LaOCl(001) covered by Tl(0001) by ML-r²SCAN+rVV10 with HSE06 band edges -> electron barrier height 1.19 eV